Neural-network predictions for real and hypothetical materials.

largely disordered Sc–amorphous Al2O3 interface / ML-DFT-r2SCAN (remark: a learned potential made the glass; this method failed a lab check) / Φm,eff 3.33 eV
Ti3Rh–amorphous Al2O3 interface, with 7 interfacial O atoms per nm² / ML-DFT-r2SCAN (remark: a learned potential made the glass; this method failed a lab check) / Φm,eff 3.76 eV
crystalline Al3Au–amorphous ZrO2 interface, with 7 interfacial O atoms per nm² / ML-DFT-r2SCAN (remark: a learned potential made the glass; this method failed a lab check) / Φm,eff 3.53 eV
largely disordered CaMo on amorphous HfO2 / ML-DFT-r2SCAN (remark: a learned potential made the glass; this method failed a lab check) / Φm,eff 3.33 eV
crystalline Hf3SbN4 on amorphous Al2O3 / ML-DFT-r2SCAN (remark: a learned potential made the glass; this method failed a lab check) / Φm,eff 4.54 eV
AgTa–amorphous Al2O3 interface / ML-DFT-r2SCAN (remark: a learned potential made the glass; this method failed a lab check) / Φm,eff 3.92 eV
crystalline Hf3Al–amorphous Al2O3 interface, with 4.5 interfacial O atoms per nm² / ML-DFT-r2SCAN (remark: a learned potential made the glass; this method failed a lab check) / Φm,eff 3.58 eV
crystalline OsZn–amorphous HfSiO4 interface / ML-DFT-r2SCAN (remark: a learned potential made the glass; this method failed a lab check) / Φm,eff 4.63 eV
largely disordered Ba3Al–amorphous Al2O3 interface, with 2 interfacial O atoms per nm² / ML-DFT-r2SCAN (remark: a learned potential made the glass; this method failed a lab check) / Φm,eff 3.02 eV
Lu3Tc on amorphous HfSiO4 / ML-DFT-r2SCAN (remark: a learned potential made the glass; this method failed a lab check) / Φm,eff 3.71 eV
largely disordered AgCu on amorphous HfO2 / ML-DFT-r2SCAN (remark: a learned potential made the glass; this method failed a lab check) / Φm,eff 4.09 eV
W3Mg on amorphous Al2O3 / ML-DFT-r2SCAN (remark: a learned potential made the glass; this method failed a lab check) / Φm,eff 3.48 eV
largely disordered La3Hf–amorphous SiO2 interface / ML-DFT-r2SCAN (remark: a learned potential made the glass; this method failed a lab check) / Φm,eff 3.06 eV
crystalline AuHfN2–amorphous SiO2 interface / ML-DFT-r2SCAN (remark: a learned potential made the glass; this method failed a lab check) / Φm,eff 4.31 eV
Hf3Ni–amorphous SiO2 interface / ML-DFT-r2SCAN (remark: a learned potential made the glass; this method failed a lab check) / Φm,eff 3.68 eV
crystalline MoPtN2 on amorphous ZrO2 with 4.5 O/nm² between them / ML-DFT-r2SCAN (remark: a learned potential made the glass; this method failed a lab check) / Φm,eff 5.08 eV